Calculated results with some random noise added

approximate HSE06 predicts that the Sr_Hf-Ti_Hf pair in HfO2 in Pca21 (remark: the host may rearrange around Sr_Hf–Ti_Hf(0)) has a binding energy (positive if they attract) (Sr_Hf(0) + Ti_Hf(0) → Sr_Hf–Ti_Hf(0)) of 0.46 eV.
approximate HSE06 gives the nearest-neighbour configuration of Hf at a site normally held by In and substitutional Ga on the In site in bixbyite In2O3 a binding energy evaluated at mid-gap of 0.04 eV.
approximate HSE06 gives a C vacancy beside Ge on the Si site in 4H-SiC a fixed-charge binding energy (q = 0) of 0.39 eV.
approximate HSE06 gives substitutional Nb on the Sn site next to In occupying one Sn site in rutile SnO2 a Fermi-level-dependent binding energy at the valence band's top of 0.01 eV.
approximate HSE06 gives the Zr-on-Al substitution immediately neighbouring one Cl atom in place of a host O atom in alpha-Al2O3 in R-3c (remark: some electrons of Cl_O–Zr_Al(-3) may be the host's own; the host may rearrange around Cl_O(-1)) a binding energy (attraction positive) for Cl_O(-1) + Zr_Al(-1) + e⁻ → Cl_O–Zr_Al(-3) of 1.73 eV.
approximate HSE06 predicts that the F_O-Mg_Zn pair in InGaZnO4 in P2/m (an ordered alloy) has a binding energy (positive if they attract) (between neutral defects) of 0.37 eV.
approximate HSE06 predicts that Zr in place of one Al atom next to a N vacancy in wurtzite AlN in P63mc has a binding energy for Zr_Al(+1) + v_N(0) → Zr_Al–v_N(+1) of 1.07 eV.
approximate HSE06 gives Cl substituting for Te next to P replacing a Te atom in zinc-blende CdTe (remark: the host may rearrange around Cl_Te–P_Te(+2); the host may rearrange around P_Te(+1)) a reaction energy gain for Cl_Te(+1) + P_Te(+1) → Cl_Te–P_Te(+2) of -0.04 eV.
approximate HSE06 gives the nearest-neighbour pair of one Li atom in place of a host Ga atom and a single O atom replacing N in wurtzite GaN a charge-conserving binding energy for Li_Ga(-1) + O_N(+1) → Li_Ga–O_N(0) of 1.6 eV.
approximate HSE06 gives the 1NN complex of substitutional F on the O site with Ge on the La sublattice in hexagonal La2O3 in P-3m1 an energy lowering upon pairing, F_O(-1) + Ge_La(-3) → F_O–Ge_La(-4) of 1.43 eV.
approximate HSE06 gives F on O's site next to Si on Al's site in rhombohedral LaAlO3 in R-3c a pair binding energy for a Fermi level at mid-gap of -0.2 eV.
approximate HSE06 gives a complex of aluminum replacing a zirconium atom and an Y_Zr substitution in monoclinic ZrO2 a binding energy (positive if they attract) (Al_Zr(-1) + Y_Zr(-1) → Al_Zr–Y_Zr(-2)) of 0.1 eV.